compound & symmetry & case & theory & diffusion energy barrier [eV] \\
\hline
MoNb$_{3}$S$_{6}$ & P6$_{3}$22 & S diffusion via vacancies, ion charge: -2, path: the easiest & ML-r²SCAN on a learned potential's paths & 2.40 \\
LaGaO3 & Pm-3m & O migration by the vacancy mechanism, charge: -2, path: the easiest & ML-r²SCAN on a learned potential's paths & 0.32 \\
VSi$_{2}$ & Cmcm & Si diffusion via vacancies, path: the easiest & ML-r²SCAN on a learned potential's paths & 0.41 \\
A15 IrNb$_{3}$ & - & Nb diffusion via vacancies, path: the easiest & ML-r²SCAN on a learned potential's paths & 0.80 \\
Zn$_{2}$Ir$_{5}$NbTa & C2/m & Nb diffusion via vacancies, path: the easiest & ML-r²SCAN on a learned potential's paths & 2.88 \\
NbLaSr$_{2}$O$_{6}$ & P2$_{1}$/c & La diffusion via vacancies, ion charge: 3, path: the easiest & ML-HSE06 on a learned potential's paths & 1.88 \\
CsPaOS2 & P21/m & vacancy-mediated Pa self-diffusion, ion charge: 2, path: the easiest & ML-HSE06 on a learned potential's paths & 1.93 \\
Hf$_{7}$YS$_{12}$ & C2/m & Hf hopping between interstitial positions, ion charge: 2, path: the easiest & ML-r²SCAN+rVV10 on a learned potential's paths & 1.63 \\
La2ScFe10 & I4/mmm & Fe migration by the interstitial mechanism, path: the easiest & ML-r²SCAN on a learned potential's paths & 0.56 \\
PtSi$_{2}$ & Pnnm & Si hopping between interstitial positions, path: the easiest & ML-r²SCAN on a learned potential's paths & 0.45 \\
MgO$_{4}$ & Pnma & Mg hopping between interstitial positions, path: the easiest & ML-r²SCAN on a learned potential's paths & 0.48 \\
YEu$_{7}$Cl$_{8}$O$_{8}$ & Cmc2$_{1}$ & Cl diffusion via vacancies, path: the easiest & ML-r²SCAN+rVV10 on a learned potential's paths & 0.58 \\
Cd$_{2}$Ca$_{3}$Sr$_{3}$O$_{8}$ & P3m1 & Ca diffusion via vacancies, ion charge: 2, path: the easiest & ML-r²SCAN on a learned potential's paths & 1.56 \\
WSrBa$_{2}$N$_{4}$ & Fddd & Sr hopping between interstitial positions, ion charge: 2, path: the easiest & ML-HSE06 on a learned potential's paths & 0.58 \\
YAl2B & C2 & Al migration by the interstitial mechanism, path: the easiest & ML-r²SCAN on a learned potential's paths & 0.43 \\
SrBr$_{2}$ & Fm-3m & Br diffusion via vacancies, ion charge: -1, path: the easiest & ML-r²SCAN on a learned potential's paths & 0.40 \\
NdRh4As12 & Im-3 & vacancy-mediated Nd self-diffusion, path: the easiest & ML-r²SCAN on a learned potential's paths & 3.75 \\
MoP$_{2}$ & P6$_{2}$22 & P hopping between interstitial positions, path: the easiest & ML-r²SCAN on a learned potential's paths & 0.66 \\
Mo$_{2}$V$_{2}$NaKO$_{12}$ & P1 & K hopping between interstitial positions, ion charge: 2, path: the easiest & ML-HSE06 on a learned potential's paths & 0.52 \\
SnSrSi$_{3}$O$_{9}$ & P-6c2 & Sr hopping between interstitial positions, ion charge: 2, path: the easiest & ML-HSE06 on a learned potential's paths & 2.55 \\
Pb$_{5}$SiS$_{4}$ & I4/m & S hopping between interstitial positions, path: the easiest & ML-r²SCAN on a learned potential's paths & 0.52 \\
In$_{11}$AgSr & C2/m & Ag diffusion via vacancies, path: the easiest & ML-r²SCAN on a learned potential's paths & 0.97 \\
ZnCuO$_{2}$ & R-3m & Cu hopping between interstitial positions, ion charge: 1, path: the easiest & ML-r²SCAN on a learned potential's paths & 0.23 \\
HfZnO$_{3}$ & C2/c & Zn hopping between interstitial positions, ion charge: 2, path: the easiest & ML-r²SCAN on a learned potential's paths & 0.66 \\